Please note that all values here are machine-learned estimates of the indicated method's results, not actual calculations or measurements. Some random noise has been added.

At the ML-estimated hybrid DFT (HSE06) level, the binding energy Eb (neutral defects, positive means attraction) for the Te(Ge)-Nb(i) associate in Ge (germanium) is 0.80 eV.
Entry for the NiAl (110)-on-WB (110) interface carrying sulfur at 13.4 atoms per nm² (remark: not checked against measurements): ML-estimated DFT (r2SCAN) relaxed work of separation (impurity left on the energetically preferred surface) = about 1.6 J/m2.
The short answer is that the ML-estimated hybrid DFT (HSE06) binding energy (positive if they attract) (between neutral defects) for a complex of an interstitial Mo atom and an interstitial Ta atom in cubic CaF2 (#225) is about 0.0 eV.
The short answer is that the ML-estimated DFT (r2SCAN) impurity-modified work of separation for Ce (001)/Ta2C (01-11) with manganese at a dose of 5.7e14 cm^-2 between film and substrate (remark: not checked against measurements) is about 3.3 J/m2.
In the ML-estimated r2SCAN+rVV10 description of a layer of Pd (111) on a substrate of polar orthorhombic hafnia-type ZrO2 (210) with chlorine at an areal density of 6.0 nm^-2 sandwiched between them (remark: this method failed a lab check: a work of adhesion's change between two substrates), the relaxed film-substrate work of separation is 0.5 J/m2.
